Properties predicted by machine learning for real and hypothetical materials (not calculations):

1. Li2Zr2TeO8 [R-3]: ML-r²SCAN low-frequency dielectric constant 16.9
2. Sr₁₂Te₂As₅At₅ [No. 12]: ML-r2SCAN+rVV10 estimated energy band gap 1.69 eV
3. amorphous Nb95Ge5 oxynitride with 14% N: ML-r2SCAN with HSE06's shift (remark: a learned potential made the glass; this method failed a lab check) estimated optical band gap (Tauc) 3.57 eV
4. amorphous silicon boron oxynitride (B/(Si+B) = 0.33, N/(N+O) = 0.39): ML-r2SCAN+rVV10 (remark: a learned potential made the glass) modulus of elasticity 105 GPa
5. amorphous boron-carbon-hydrogen (10 at.% B, 81 at.% C and 9 at.% H, mass density 3.199 g cm⁻³): ML-r2SCAN+rVV10 (remark: a learned potential made the glass) energy of formation 0.54 eV/atom
6. amorphous Si₀.₃₆Ag₀.₃₁Ge₀.₁₈S₀.₁₅: ML-r2SCAN+rVV10 (remark: a learned potential made the glass) energy of formation 0.11 eV/atom
7. BaNiCd₂ [No. 63], (130)-oriented surface: ML-r²SCAN surface energy 0.65 J m⁻²
8. Rb6CaYbZnSb4 [Fdd2]: ML-r2SCAN+rVV10 (remark: without LO-TO splitting) highest-frequency Γ mode without LO–TO splitting 209 cm^-1
9. K₂MgH₄(001)/BiOF(001) junction: ML-r2SCAN+rVV10 with HSE06 band edges VBO (K₂MgH₄ relative to BiOF) 2.33 eV
10. La₂NiZn [No. 11]: ML-r2SCAN+rVV10 modulus of rigidity (G) 11.2 GPa
11. NiGe [No. 62], (101)-oriented surface: ML-r²SCAN work function φ 4.87 eV
12. amorphous Al₀.₇₅Si₀.₂₁Bi₀.₀₄O₁.₆: ML-r2SCAN+rVV10 (remark: a learned potential made the glass) mass density 3.28 g cm⁻³
13. amorphous Sn₀.₇₈Ga₀.₂₂O₁.₈₉: ML-r2SCAN+rVV10 (remark: a learned potential made the glass) modulus of elasticity 131 GPa
14. Hf₄Mg₃Zr₅Co₃Pt₆ [No. 129]: ML-r²SCAN heat of formation -0.79 eV/atom
15. Rh, dilute solid solution of silicon: ML-r²SCAN solution enthalpy referenced to the pure solute element -1.57 eV
16. UO₃ [No. 52]: ML-r²SCAN bulk modulus B_0 94 GPa
17. CoSi₃P₃ [No. 8], P self-interstitial (Pᵢ): ML-r2SCAN+rVV10 with HSE06 band edges (remark: further charges may be stable) (0/-) acceptor level above the valence band 1.14 eV
18. amorphous BeO/single-layer WSe₂: ML-r2SCAN with hybrid band edges (remark: a learned potential made the glass; this method failed a lab check) conduction band offset (CBO, BeO minus WSe₂) 3.28 eV
19. Na₃Fe₂CuAg₃F₁₂ [No. 74]: ML-r²SCAN hole eff. mass 9.4 m_e
20. Cs2BaNdVO7 [P-1]: ML-r2SCAN+U (remark: 4f levels left out) estimated energy band gap 2.82 eV
21. Ba₃SiO₅ [No. 140], C-for-O substitution (C_O): ML-HSE06 (remark: further charges may be stable) (+/0) donor level above the valence band 1.40 eV
22. WFe4BeB2 [I4/mcm], (112) surface: an ML model of the study of adsorption in HSE06+D4 (starting from r2SCAN+rVV10's structures) energy change on sulfur adsorption using the HSE06 hybrid functional with Grimme's D4 dispersion -2.85 eV
23. RuO₂(110) contact to TeO₂(101): ML-r2SCAN+rVV10 with HSE06 band edges (remark: this method failed a lab check) n-type Schottky barrier 2.26 eV
24. film of AuI(001) on MgF₂(110): ML-r2SCAN+rVV10 (remark: this method failed a lab check) separation work 0.19 J m⁻²